Zr-Co-Rh-In compound ZrCoRhIn (space group F-43m, No. 216) by ML-DFT (r2SCAN) => maximum local spin magnetic moment μ_spin within a sphere 1.59 μ_B
Ta2Gd2O7Cl2 (space group C2/m, No. 12) by ML-DFT (r2SCAN) => electronic polarizability 24.9 Å³ per formula unit
GaSiO3 (space group P-31m) by ML-DFT (r2SCAN) => lattice vibrational free energy at 1000 K -126 meV/atom
Pt8Ni5CrNd2Ca (space group Immm, No. 71) by ML-DFT (r2SCAN) => imaginary dielectric function ε_2 (interband only) at 1 eV 45.3
CoNaP3O9 (space group P212121, No. 19) by ML-r2SCAN+U => energy difference from the first conduction band to the next with the same spin 0.00 eV
Al3TcH16C24N2 (space group P42/nmc, No. 137) by ML-r2SCAN+rVV10 shifted to the HSE06 gap => estimated onset–gap separation (E_onset − E_gap) 0.169 eV
Sr-Sc-Pd-Al compound Sr2ScPd4Al3 (space group P-4m2, No. 115) by ML-DFT (r2SCAN) => single-crystal elastic constant C13 70 GPa
Cu3SnC (space group Pm-3m) by ML-DFT (r2SCAN) => lattice vibrational free energy at 200 K 13.9 meV/atom